β-Al0.5In0.25Ga1.25O3/β-AlGa0.5In0.5O3 heterostructure on β-Ga2O3(001)
functional: an ML model of a dielectric-dependent hybrid+SOC
remark: this method failed a lab check
VBO (β-Al0.5In0.25Ga1.25O3 − β-AlIn0.5Ga0.5O3): 0.0 eV

Sr0.5Pb0.5TiO3/BiAl0.5Ga0.5O3 on Ba0.5Pb0.5HfO3(001)
functional: an ML model of a dielectric-dependent hybrid+SOC
remark: this method failed a lab check
VBO (Sr0.5Pb0.5TiO3 − BiAl0.5Ga0.5O3): 0.2 eV

β-Al1.25In0.25Ga0.5O3/β-Al1.25Ga0.75O3 on β-Al1.5In0.5O3(−201)
functional: an ML model of a dielectric-dependent hybrid+SOC
remark: this method failed a lab check
VBO (β-Al1.25In0.25Ga0.5O3 − β-Al1.25Ga0.75O3): 0.2 eV

β-Ga0.75Al1.25O3/β-Ga1.5In0.5O3 heterostructure on β-Ga2O3(−201)
functional: an ML model of a dielectric-dependent hybrid+SOC
remark: this method failed a lab check
VBO (β-Al1.25Ga0.75O3 − β-In0.5Ga1.5O3): -0.6 eV

LaScO3/La0.5Bi0.5Al0.25Sc0.75O3 heterostructure on LaScO3(001)
functional: an ML model of a dielectric-dependent hybrid+SOC
remark: this method failed a lab check
VBO (LaScO3 − La0.5Bi0.5Al0.25Sc0.75O3): -0.7 eV

PbSn0.25Zr0.75O3/PbTi0.5Hf0.5O3 heterostructure on K0.5Na0.5NbO3(001)
functional: an ML model of a dielectric-dependent hybrid+SOC
remark: this method failed a lab check
VBO (PbZr0.75Sn0.25O3 − PbHf0.5Ti0.5O3): -0.2 eV

CaHfO3/SrSn0.25Zr0.75O3 heterostructure on LaGa0.25Sc0.75O3(001)
functional: an ML model of a dielectric-dependent hybrid+SOC
remark: this method failed a lab check
VBO (CaHfO3 − SrZr0.75Sn0.25O3): 0.2 eV

KNb0.25Ta0.75O3/Ba0.5Sr0.5Sn0.25Ti0.75O3 heterostructure on SrHfO3(001)
functional: an ML model of a dielectric-dependent hybrid+SOC
remark: this method failed a lab check
VBO (KTa0.75Nb0.25O3 − Ba0.5Sr0.5Sn0.25Ti0.75O3): 0.0 eV

β-Ga1.75In0.25O3/β-AlGaO3 heterostructure on β-Al0.5Ga1.5O3(−201)
functional: an ML model of a dielectric-dependent hybrid+SOC
remark: this method failed a lab check
VBO (β-In0.25Ga1.75O3 − β-AlGaO3): 0.4 eV

PbTi0.5Zr0.5O3/AgNbO3 heterostructure on SrSn0.5Ti0.5O3(001)
functional: an ML model of a dielectric-dependent hybrid+SOC
remark: this method failed a lab check
VBO (PbZr0.5Ti0.5O3 − AgNbO3): 0.1 eV

CaTiO3/AgTaO3 on SrSnO3(001)
functional: an ML model of a dielectric-dependent hybrid+SOC
remark: this method failed a lab check
VBO (CaTiO3 − AgTaO3): -0.4 eV

KTaO3/SrTi0.5Zr0.5O3 heterostructure on SrZr0.75Hf0.25O3(001)
functional: an ML model of a dielectric-dependent hybrid+SOC
remark: this method failed a lab check
VBO (KTaO3 − SrZr0.5Ti0.5O3): 0.2 eV

SrTi0.25Hf0.75O3/NaTaO3 heterostructure on SrTiO3(001)
functional: an ML model of a dielectric-dependent hybrid+SOC
remark: this method failed a lab check
VBO (SrHf0.75Ti0.25O3 − NaTaO3): 0.1 eV

β-Al0.5In0.25Ga1.25O3/β-Al1.25In0.5Ga0.25O3 heterostructure on β-Ga2O3(001)
functional: an ML model of a dielectric-dependent hybrid+SOC
remark: this method failed a lab check
VBO (β-Al0.5In0.25Ga1.25O3 − β-Al1.25In0.5Ga0.25O3): 0.2 eV

β-Ga0.5Al1.5O3/β-Ga1.75In0.25O3 heterostructure on β-Al0.25In0.25Ga1.5O3(010)
functional: an ML model of a dielectric-dependent hybrid+SOC
remark: this method failed a lab check
VBO (β-Al1.5Ga0.5O3 − β-In0.25Ga1.75O3): -0.1 eV

KTaO3/BiLuO3 heterostructure on LSAT(001)
functional: an ML model of a dielectric-dependent hybrid+SOC
remark: this method failed a lab check
VBO (KTaO3 − BiLuO3): -1.4 eV